Calculated results with some random noise added

compound & space group & system & theory & remark & result \\
\hline
β-Ga2O3 & - & -1 state of mobile interstitial Br & approximate r2SCAN & In r2SCAN a form with the displaced host atom further from the guest, or the host further rearranged, lies up to 0.2 eV below the lowest compact form & activation energy for migration (along [0 1 0]) 0.68 eV \\
HfO2 & Pca21 & Ta on interstitial sites carrying total charge +5, polar orthorhombic & approximate HSE06 & - & migration barrier (along [0 0 1]) 2.9 eV \\
ZrN & Fm-3m & migration of interstitial O, rock-salt & approximate r2SCAN & - & migration barrier (in all three dimensions) 2.37 eV \\
SiC & - & Fe on interstitial sites [0], 4H, unpaired electrons: 2 & approximate HSE06 & - & migration barrier (within the (0 0 1) plane) 2.08 eV \\
wurtzite BeO & - & interstitially diffusing F, q = +1 & approximate HSE06 & At the highest saddle the closed shell isn't the lowest electronic state & migration enthalpy (in all three dimensions) 2.63 eV \\
GaP & F-43m & Ar atom at an interstitial site in charge state 0, zinc-blende & approximate r2SCAN & - & kinetic barrier to long-range diffusion (in all three dimensions) 0.88 eV \\
La2O3 & - & Sc substituting La and migrating via a La vacancy, q = -3, hexagonal & approximate r2SCAN & - & diffusion barrier (within the (0 0 1) plane) 1.61 eV \\
Sc2O3 & - & F_O–V_O complex carrying total charge +1, bixbyite & approximate r2SCAN & At the highest saddle the closed shell isn't the lowest electronic state & activation energy for migration (in all three dimensions) 2.32 eV \\
AlAs & - & interstitial S atoms, q = -2, zinc-blende & approximate HSE06 & - & migration barrier (in all three dimensions) 1.36 eV \\
SnO & P4/nmm & interstitial Zr atom in charge state +2, tetragonal & approximate r2SCAN & In r2SCAN a form with the displaced host atom further from the guest, or the host further rearranged, lies up to 0.6 eV below the lowest compact form; The lowest form's or the saddle's largest moves, in the smaller cell and then in HSE06, add up to over 0.8 Å, so HSE06's value is less sure & migration barrier (within the (0 0 1) plane) 2.06 eV \\
bcc W & - & Mo substituting W and migrating via a W vacancy & approximate r2SCAN & - & migration barrier (in all three dimensions) 1.41 eV \\
Rh & Fm-3m & Rh-site Sn with an adjacent Rh vacancy, fcc & approximate r2SCAN & - & kinetic barrier to long-range diffusion (in all three dimensions) 1.11 eV \\
rutile SnO2 & - & +1 state of Ag interstitial & approximate r2SCAN & - & hopping barrier for long-range diffusion (along [0 0 1]) 0.25 eV \\
Y3Al5O12 & - & Cl in interstitial configuration with charge -1, garnet & approximate HSE06 & In r2SCAN a form with the displaced host atom further from the guest, or the host further rearranged, lies up to 0.7 eV below the lowest compact form & migration enthalpy (along [1 -1 1]) 0.98 eV \\
ZnS & - & +2 state of the interstitial Mg atom, zinc-blende & approximate r2SCAN & - & migration enthalpy (in all three dimensions) 0.92 eV \\
CdTe & F-43m & Cl_i carrying total charge -1, zinc-blende & approximate r2SCAN & - & migration barrier (in all three dimensions) 0.84 eV \\